Estimates, from a fitted model

Each compound, then its ML-estimated lattice constant [Å]
F-43m YbTlAu is 7.75
Im-3m RbCa4(BN2)3 is 7.31
P4/mbm Cs3H5Ni is 8.51
tetragonal EuSr3SiN4 (I41/a, no. 88) is 8.70
hexagonal Au5Er (P6/mmm, no. 191) is 6.237
I4/mmm La2Ti3Cs2O10 is 3.848
tetragonal PrBi2IS4 (P4/mmm, no. 123) is 4.241
cubic CsCu (Pm-3m, no. 221) is 4.639
hexagonal RbMgI3 (P63/mmc, no. 194) is 8.08
hexagonal ErPtSn (P-62c, no. 190) is 7.57
P42/mcm Rb2ZrCu2S4 is 5.420
cubic In0.8683Sb0.0457Ag0.088Pd0.998 (Pm-3m, no. 221) is 5.151
Im-3m MoTiNiSiRu is 8.32
tetragonal Li0.09Ag0.91InSe2 (I-42d, no. 122) is 6.257
hexagonal NaSr3Ir2O9 (P63/mmc, no. 194) is 5.915
cubic Ba0.29Eu0.71O (Fm-3m, no. 225) is 5.374